Surrogate-model predictions for known or invented materials (not simulated directly)

Q: What does ML-r2SCAN+rVV10 with HSE06 band edges give for a V_{Sb} center in Sr2ZnSbP (space group #11) (in the growth limit that most favours this defect) (remark: further charges may be stable)?
A: The formation energy (EF = Eg/2) is 2.09 eV.

Q: What does ML-r2SCAN with HSE06 band edges give for a N_{S} center in Li4Bi2Se3S3 (space group #156) (in the growth limit that most favours this defect) (remark: further charges may be stable)?
A: The formation energy (EF = Eg/2) is 3.35 eV.

Q: What does an ML model of the study of a defect (r2SCAN+rVV10, against HSE06's band edges) give for a H_{i} center in La4AsP3 (space group #215) (remark: further charges may be stable)?
A: The mid-gap defect formation energy in the most favourable chemical-potential limit is 0.42 eV.

Task: estimate the ML-r2SCAN+rVV10 with HSE06 band edges result for Pr on Sm's site in Sm3Au3Bi4 (space group I-43d) (in the growth that favours it most) (remark: further charges may be stable).
Answer: formation energy (EF = Eg/2) -0.01 eV

Task: estimate the ML-r2SCAN with HSE06 band edges result for a Fe_{Ti} center in NaCuTiS3 (space group #62) (in the growth limit that most favours this defect) (remark: further charges may be stable).
Answer: formation energy (EF = Eg/2) 0.53 eV

Q: What does ML-r2SCAN+rVV10 with HSE06 band edges give for interstitial H in BiSbSe3 (space group Pnma) (in the growth that favours it most) (remark: further charges may be stable)?
A: The formation energy (EF = Eg/2) is 0.95 eV.

Task: estimate the ML model of the study of a defect (r2SCAN, against HSE06's band edges) result for interstitial H in Y3RhO6 (space group R-3) (remark: further charges may be stable).
Answer: mid-gap defect formation energy in the most favourable chemical-potential limit 1.62 eV

Q: What does ML-r2SCAN+rVV10 with HSE06 band edges give for a Ge_{P} center in LaAg3P2S8 (space group #15) (in the growth limit that most favours this defect) (remark: further charges may be stable)?
A: The formation energy (EF = Eg/2) is 0.02 eV.

Q: What does an ML model of the study of a defect (r2SCAN, against HSE06's band edges) give for a Cd_{Al} center in Al2SiSe (space group #122) (remark: further charges may be stable)?
A: The mid-gap defect formation energy in the most favourable chemical-potential limit is 1.24 eV.

Q: What does ML-r2SCAN with HSE06 band edges give for a Pm_{Hg} center in MgHgZn2S4 (space group #121) (in the growth limit that most favours this defect) (remark: further charges may be stable)?
A: The formation energy (EF = Eg/2) is 1.19 eV.

Q: What does ML-r2SCAN+rVV10 with HSE06 band edges give for a Pr_{Cd} center in CdSnAsP (space group #24) (in the growth limit that most favours this defect) (remark: further charges may be stable)?
A: The formation energy (EF = Eg/2) is 1.65 eV.

Task: estimate the ML-r2SCAN with HSE06 band edges result for an Al_{Ge} center in AgCuHgGeS4 (space group #82) (in the growth limit that most favours this defect) (remark: further charges may be stable).
Answer: formation energy (EF = Eg/2) 0.62 eV

Q: What does ML-r2SCAN+rVV10 with HSE06 band edges give for a P_{i} center in BaSiP2 (space group #15) (in the growth limit that most favours this defect) (remark: further charges may be stable)?
A: The formation energy (EF = Eg/2) is 1.45 eV.

Task: estimate the ML-r2SCAN+rVV10 with HSE06 band edges result for a V_{O} center in Cs2BaP2O6 (space group #166) (in the growth limit that most favours this defect) (remark: further charges may be stable).
Answer: formation energy (EF = Eg/2) 0.82 eV

Task: estimate the ML-r2SCAN+rVV10 with HSE06 band edges result for a Ni_{In} center in AgNiInTe3 (space group #1) (in the growth limit that most favours this defect) (remark: further charges may be stable).
Answer: formation energy (EF = Eg/2) 0.72 eV

Q: What does ML-r2SCAN+rVV10 with HSE06 band edges give for a V_{Be} center in HgBe7Te8 (space group #5) (in the growth limit that most favours this defect) (remark: further charges may be stable)?
A: The formation energy (EF = Eg/2) is 0.05 eV.

Q: What does an ML model of the study of a defect (r2SCAN, against HSE06's band edges, with one trapped carrier's self-interaction removed) give for an Al_{Ge} center in Sn7GeO16 (space group #71) (remark: further charges may be stable)?
A: The mid-gap defect formation energy in the most favourable chemical-potential limit is 1.23 eV.

Q: What does ML-r2SCAN with HSE06 band edges give for an O_{Zn} center in BeZnO2 (space group #115) (in the growth limit that most favours this defect) (remark: further charges may be stable)?
A: The formation energy (EF = Eg/2) is 4.29 eV.

Task: estimate the ML-r2SCAN with HSE06 band edges result for a B_{O} center in BSO4F (space group #146) (in the growth limit that most favours this defect) (remark: further charges may be stable).
Answer: formation energy (EF = Eg/2) 5.40 eV

Task: estimate the ML-r2SCAN with HSE06 band edges result for a P_{N} center in zinc-blende BN (in the growth limit that most favours this defect) (remark: further charges may be stable).
Answer: formation energy (EF = Eg/2) 5.95 eV

Q: What does ML-r2SCAN+rVV10 with HSE06 band edges give for Te on Ga's site in GaTeCl (space group Pnnm) (in the growth that favours it most) (remark: further charges may be stable)?
A: The formation energy (EF = Eg/2) is 1.94 eV.

Task: estimate the ML model of the study of a defect (r2SCAN, against HSE06's band edges) result for a Cu_{i} center in Be3Sr9Bi4Br12 (space group #5) (remark: further charges may be stable).
Answer: mid-gap defect formation energy in the most favourable chemical-potential limit 1.15 eV

Q: What does an ML model of the study of a defect (r2SCAN, against HSE06's band edges) give for N on O's site in ScTaO4 (space group P2/c) (remark: further charges may be stable)?
A: The mid-gap defect formation energy in the most favourable chemical-potential limit is 1.68 eV.

Task: estimate the ML model of the study of a defect (r2SCAN+rVV10, against HSE06's band edges, with one trapped carrier's self-interaction removed) result for a Se_{As} center in CdAs2O6 (space group #162) (remark: further charges may be stable).
Answer: mid-gap defect formation energy in the most favourable chemical-potential limit 0.22 eV